Estimates, from a fitted model

Columns: ML-estimated Debye characteristic temperature [kelvin]; ML-estimated atomic volume Ω [Å³]; ML-estimated highest zone-center phonon frequency [cm-1]; ML-estimated thermal conductivity [W/(cm K)]; ML-estimated temperature of fusion [kelvin]
MgAs₂: 267, 23.9, 313, 0.0398, 1026
SrCuSi: 294, 22.9, 318, 0.212, 1247
Ni₀.₄Fe₀.₃₉₂Pd₀.₀₀₈Cr₀.₂: 428, 11.93, 294, 0.288, 1472
CuGeTeC₆ [#15]: 256, 17.58, 1773, 0.062, 1021
Zr₀.₉₇Hf₀.₀₃ [#229]: 227, 23.4, 179, 0.183, 1910
TaPtAs: 258, 16.20, 261, 0.0347, 1685
Sr₂CuTe₀.₄₉S₀.₅₁O₆: 382, 12.73, 954, 0.0220, 1542
PbGdCuTe3: 165, 29.0, 161, 0.0076, 1215